Neural-network predictions for known or invented materials (not calculations)

non-crystalline Al₀.₅₃Hf₀.₂₇Mg₀.₂Ox by ML-r2SCAN+rVV10 (remark: a learned potential made the glass) → Young's modulus 146 GPa
monoclinic Ba2 Cl3 Cs6 I17 Sn4 Sr1 (space group C2/m, No. 12) by ML-r2SCAN+rVV10 → formation energy -1.52 eV per atom
Cmcm Sr3Sn2O7(100) on Fd-3m Ge(100), fit 3 by ML-r2SCAN+rVV10 (remark: this method failed a lab check) → work of separation 1.00 J/m²
cubic Mo1 Ti3 (space group Fm3̄m, No. 225) by ML-DFT (r2SCAN) → formation energy 0.05 eV per atom
cubic Rh (space group Fm3̄m, No. 225), S at infinite dilution by ML-DFT (r2SCAN) → heat of solution from its element 1.07 eV
tetragonal N1 V1 Zr1(112) (space group P4/nmm, No. 129) by an ML model of the study of adsorption in HSE06+D4 (starting from r2SCAN's structures) → adsorption energy of H by HSE06+D4 -1.35 eV
monolayer MoSi2N4 on VS2 by ML-r2SCAN+rVV10 → unrelaxed work of separation 0.32 J/m²
tetragonal ordered Mg₀.₅Hg₀.₅S (space group P4̄m2, No. 115), T/K = 300 by ML-r2SCAN+rVV10 → isotopically pure lattice thermal conductivity 2.05 W/(m K)
triclinic Al1 Y2 Zr6 (space group P1, No. 1) by ML-DFT (r2SCAN) → shear modulus 38.1 GPa
R-3m Cs2O(0001) on Pnma SrV2O6(001) by ML-r2SCAN+rVV10 with HSE06 band edges → valence offset (film less substrate) 3.22 eV
hexagonal Al3 Pt2 Ru3 Sc5 Zn2 (space group P6̄m2, No. 187) by ML-DFT (r2SCAN) → estimated band gap 0.00 eV
non-crystalline Se₀.₆₃Sb₀.₂₄Si₀.₁₃ by ML-hybrid DFT (HSE06) (remark: a learned potential made the glass) → estimated gap without tail states 2.28 eV
SmN (space group F-43m), (110) surface by ML-r2SCAN+rVV10 → surface energy 1.45 J/m²
GaSb (100) covered by Ti by ML-DFT (r2SCAN) → interface energy -0.17 J/m²
monoclinic ordered Hf₀.₅Ti₀.₅S₃ (space group Pm, No. 6), T/K = 300 by ML-r2SCAN+rVV10 → isotopically pure lattice thermal conductivity 7.9 W/(m K)
In0.0625Al0.625Ga0.3125As/ZnS0.5Se0.5 on GaAs(001) by ML-HSE06+SOC (remark: this method failed a lab check) → hole barrier from the first layer into the second 0.86 eV
Si (100) covered by RuSb by ML-r2SCAN with HSE06 band edges (remark: this method failed a lab check) → electron barrier 0.54 eV
monoclinic Y₂SiO₅ (111̄) on top of tetragonal AgLaOS (001) by ML-r2SCAN+rVV10 (remark: this method failed a lab check) → work of separation 1.11 J/m²
tetragonal CuAlS₂ (103)/tetragonal AlInP₂ (100) [zincblende (110)] interface by ML-r2SCAN+rVV10 with HSE06 band edges → valence offset (film less substrate) -0.23 eV
orthorhombic Ag1 N1 Sm3(121) (space group Imma, No. 74) by ML-DFT (r2SCAN) → work function 2.65 eV
Cu4MgO3 (space group P-4m2) by ML-DFT (r2SCAN) → estimated band gap 0.00 eV
orthorhombic Ni1 Pt1 Rh1 Zr1(001) (space group Pmmm, No. 47) by ML-DFT (r2SCAN) → work function 4.49 eV
ML WSSe (S side down)/Cu₃Au (111) interface by ML-r2SCAN+rVV10 → unrelaxed work of separation 0.72 J/m²
monoclinic F7 Ge1 Y1 (space group P2₁, No. 4) by ML-hybrid DFT (HSE06) → electronic permittivity 2.11
ScAgO2 (space group P63/mmc) by ML-DFT (r2SCAN) → shear modulus 38.3 GPa
NaMgPt6Zn2B2 (space group P6/mmm), (10-11) surface by ML-DFT (r2SCAN) → work function 4.40 eV
hexagonal Ga1 Lu1 O3 (space group P6̄, No. 174), substitutional zirconium on the lutetium site (Zr_Lu) by ML-hybrid DFT (HSE06) (remark: further charges may be stable) → transition level above valence band (+1/0) 4.52 eV
orthorhombic Ca3 Ce1 N3 (space group Cmcm, No. 63) by ML-DFT (r2SCAN) → hole mass 2.58 m_e
Sm on ZnO(0001) by ML-DFT (r2SCAN) → interface energy -7.10 J/m²
ZnSeO3·H2O (space group P21/c) by ML-hybrid DFT (HSE06) → estimated band gap 5.99 eV
monoclinic Ag1 La1 Mo2 O8 (space group C2/m, No. 12) by ML-DD-r2SCANH with spin-orbit coupling → estimated band gap 4.79 eV
monoclinic Ni1 O6 Pd1 Y2 (space group P2₁/c, No. 14), T/K = 300 by ML-r2SCAN+U → isotopically pure lattice thermal conductivity 6.4 W/(m K)